Surrogate-model predictions

## LaGaO3(001) grown on ZnAs(010)
ML-predicted r2SCAN+rVV10 results
work of interfacial separation: 1.07 J/m2

## I41/a CaWO4(101) on C2/c CaGa4O7(110)
ML-predicted r2SCAN+rVV10 results
work of interfacial separation: 1.02 J/m2

## Ce(001) bonded to 4H-type SiC(10−10)
ML-predicted r2SCAN+rVV10 results
remark: this method failed its lab check
work of separation (WoS): 3.54 J/m2

## Pt(001) on K-ended KMgF3(001) (cubic perovskite structure)
ML-predicted r2SCAN+rVV10 results
remark: this method failed a lab check: a work of adhesion's change between two substrates
work of separation (WoS): 0.43 J/m2

## Ce(001) on SrO-ended SrTiO3(001) (cubic perovskite structure)
ML-predicted r2SCAN+rVV10 results
remark: this method failed a lab check: a work of adhesion's change between two substrates
work of separation (WoS): 1.33 J/m2

## P-3m1 Zr5Te6(10-11) on Pm-3m NiAl(110)
ML-predicted r2SCAN+rVV10 results
work of interfacial separation: 0.96 J/m2

## Ir(110) grown on CuAu3(111)
ML-predicted r2SCAN+rVV10 results
work of interfacial separation: 3.51 J/m2

## Fm-3m PrH2(110) on Pnma ZrPtGe(100)
ML-predicted r2SCAN+rVV10 results
work of interfacial separation: 2.22 J/m2

## VIr3(111) grown on PtSn2(111)
ML-predicted r2SCAN+rVV10 results
work of interfacial separation: 2.46 J/m2

## P-6m2 NbN(10-11) on P4/mmm NbIr(101)
ML-predicted r2SCAN+rVV10 results
work of interfacial separation: 3.97 J/m2

## AlB2-type YSi2(11-20) grown on V(110)
ML-predicted r2SCAN+rVV10 results
work of interfacial separation: 3.49 J/m2

## YB6(110) grown on Ba2ZrO4(001)
ML-predicted r2SCAN+rVV10 results
remark: this method failed a lab check: work of separation
work of interfacial separation: 1.27 J/m2